# ML estimates (not first-principles results)

With ML-DFT (r2SCAN), we obtain for a dilute V solute in Zr (zirconium) (P6<sub>3</sub>/mmc, no. 194) an enthalpy of dissolution of the solute from its elemental form of 0.6 eV.
With ML-r2SCAN+rVV10, we obtain for melt-quenched amorphous Al–Hf–Ta–O (31.4 at.% Al, 5.4 at.% Hf, 1.5 at.% Ta and 61.7 at.% O) (remark: a learned potential made the glass) a formation energy of -3.3 eV per atom.
Calculations on melt-quenched amorphous La–Mg–O (29.1 at.% La, 13.7 at.% Mg and 57.3 at.% O) with an ML model of a learned potential yield a mass density ρ<sub>m</sub> of 5.3 g/cm^3.
Calculations on TlAlS<sub>3</sub> (Cmm2, no. 35) with ML-rev-vdW-DF2 yield an estimated energy gap of 1.0 eV.
With ML-DFT (r2SCAN), we obtain for a (011)-oriented surface of LiNb<sub>3</sub>O<sub>8</sub> (lithium triniobate) (P2<sub>1</sub>/c, no. 14) a specific surface energy of 0.9 J/m^2.
With ML-hybrid DFT (HSE06), we obtain for N on O's site in PbTiO3 (I4/m) (remark: further charges may be stable) an E(+1/0) - E<sub>VBM</sub> of 0.8 eV.
With ML-r2SCAN+rVV10, we obtain for 1L-phosphorene/Sb (0001) an unrelaxed separation energy per unit area of 0.3 J/m^2.
Calculations on an YCu<sub>5</sub>/diamond (111) stack with ML-r2SCAN with HSE06 band edges (remark: this method failed a lab check) yield an n-type Schottky barrier height of 4.1 eV.